Machine-learning estimates, not calculations

crystal & space group & system & method & remark & (+1/0) level relative to the valence band maximum [eV] \\
\hline
InGaZnO$_{4}$ & P2/m & (Be$_{\mathrm{In}}$–Ca$_{\mathrm{Zn}}$) defect complex, ordered alloy & ML-HSE06 & shallow levels aren't counted & 0.57 \\